Estimates, from a fitted model

# ML-estimated band gap [eV]; ML-estimated Debye temperature [K]; ML-estimated thermal conductivity λ [W m⁻¹ K⁻¹]; ML-estimated incompressibility [GPa]
Cs$_{4}$Li$_{2}$Hg$_{3}$Se$_{2}$S$_{4}$, 2.37, 150, 0.467, 22.2
BaBi$_{2}$Se$_{4}$, 0.66, 169, 0.61, 35.2
TeSn$_{2}$Se$_{3}$ (space group P6$_{3}$/mmc, #194), 0.82, 170, 2.02, 33.6
Na2KAs, 1.02, 274, 1.48, 24.0
GeSbInSe$_{4}$, 1.33, 194, 0.64, 28.7
Ag$_{0.025}$Li$_{0.025}$HfS$_{2}$, 2.01, 232, 5.2, 40.0
V$_{2}$Te$_{2}$S$_{9}$, 1.06, 214, 1.58, 21.9
Cs2Zr0.9Hf0.1Br6, 3.58, 127, 0.473, 12.2
La0.57Y2.43InS6, 1.87, 298, 1.14, 76
Nd$_{0.6}$Y$_{1.4}$O$_{3}$ (space group C2/m, #12), 5.14, 432, 2.85, 150
Rb$_{2}$Bi$_{8}$S$_{13}$, 1.06, 182, 0.63, 32.8
HoKTe$_{2}$ (space group R$\bar{3}$m, #166), 2.37, 187, 1.96, 30.5
Ho$_{0.75}$Y$_{3.25}$Si$_{2}$S$_{3}$O$_{7}$ (space group I4$_{1}$/amd, #141), 3.68, 432, 2.81, 122
YScS$_{3}$, 2.16, 349, 1.84, 78
Sr1.95Cd0.05NiCrO6, 1.24, 405, 2.40, 131
Sc$_{2}$IrO$_{5}$, 0.96, 459, 6.6, 183
Sr$_{2}$ZnSe$_{3}$, 2.80, 240, 1.29, 46.9
Cs2SnCl4.8Br1.2, 4.12, 128, 0.65, 10.4
Fe$_{4}$Bi$_{2}$Te$_{5}$Se$_{2}$, 0.23, 179, 1.09, 34.5
Nd$_{3}$AlFeS$_{7}$, 1.48, 285, 1.23, 65
Tl$_{2}$Hg$_{2.96}$Cd$_{0.04}$S$_{4}$, 2.03, 123, 0.434, 27.2
Rb$_{0.08}$Cs$_{1.92}$O, 1.69, 113, 0.88, 18.2
HIO$_{4}$, 3.46, 242, 2.75, 21.2
CsGaSn$_{1.94}$Si$_{0.06}$S$_{6}$, 2.83, 211, 0.85, 24.1
CsNdSiSe$_{4}$, 2.75, 167, 0.72, 21.5
Eu$_{0.85}$Sr$_{0.15}$In$_{2}$As$_{2}$, 0.20, 224, 2.47, 52
Hg$_{0.8}$Cr$_{2}$Cd$_{0.2}$Se$_{4}$, 0.76, 205, 1.72, 78
Sm2Sn1.84Si0.16O7, 4.69, 497, 2.71, 199
Cu$_{3}$NbS$_{3.05}$Se$_{0.95}$ (space group P$\bar{4}$3m, #215), 2.41, 282, 3.14, 44.5
I$_{2}$O$_{11}$SSb$_{2}$, 3.36, 260, 2.32, 40.3
Na$_{7}$TaN$_{4}$, 1.95, 390, 2.81, 54
C$_{5}$I$_{12}$Br$_{8}$, 2.57, 116, 1.17, 9.2